# ML estimates for possibly hypothetical materials (not simulated directly)

According to ML-r2SCAN+U, Fe2Pa3O10 in P21/m has a ΔHf of -3.20 eV atom⁻¹.

At the ML-r²SCAN level, Fr8Te in P-62m, No. 189 shows a predicted band gap Eg of 0.00 eV.

At the ML-r2SCAN+rVV10 level, NaSbTeSe in R3m shows a ΔHf of -0.63 eV atom⁻¹.

At the ML-HSE06 + SOC level, the interface of GaSb with MgTe0.125Se0.875 (substrate: In0.375Al0.625As(110)) (remark: this method failed a lab check) shows a valence-band edge of GaSb above that of MgSe0.875Te0.125 of 2.35 eV.